Surrogate-model predictions

ML-r²SCAN+rVV10 run on Pbcn Rh₂S₃(100)/Pm3̄m BaZrO₃(110) junction finished: work of separation = 1.1 J/m²